Rough figures, taken from calculations and perturbed at random

When a complex of a S atom occupying an O site and a Zr_Hf substitution in monoclinic HfO2 is calculated with approximate HSE06, the energy lowering upon pairing, S_O(0) + Zr_Hf(0) → S_O–Zr_Hf(0) is -0.25 eV.
We ran approximate HSE06 on Co migration by the interstitial mechanism in SiC [P63mc] (4H, charge +1, unpaired electrons: 2) and found that its migration energy (within the (0 0 1) plane) is 2.1 eV.
We ran approximate r2SCAN on interstitially diffusing Li, q = +1 in ZrO2 [P21/c] (monoclinic) and found that its activation energy for migration (within the (1 0 0) plane) is 1.15 eV.